Estimates, from a fitted model

Columns: ML-estimated formation energy [eV/atom]; ML-estimated Debye temperature θ_D [K]
Sn2Cs6Se3S2 | -1.15, 118
AgH2BrO | -0.75, 178
Cd2.07Zn0.93O4 | -1.23, 315
Fd-3m Cu2Cd | -0.03, 257
RbMo3Br3I4 | -0.77, 112
HgN6 | 0.75, 172
Co10.4Mo2.6 | -0.02, 465
Ca2Co2Sb5As6 | -0.41, 275
BiRb3Br6 | -1.48, 119
Cu2Ti | -0.11, 372
R3 Cd3TeO6 | -1.39, 340
RbGe4H3SeN2O2 | -0.71, 229
Sm6WO12 | -3.53, 396
Pt2Pb | -0.19, 186
La2Na | 0.01, 153
LaInGeO5 | -2.59, 396
Rh5Zn3 | -0.25, 365
NaTe2 | -0.51, 153
BiS0.88O0.12I | -0.45, 134
Ba2CuLa2O6 | -2.97, 330
MoK3N3 | -0.48, 283
Pnma DyYbO3 | -3.83, 400
AgScTe2 | -0.92, 184
CsCu3S2 | -0.62, 215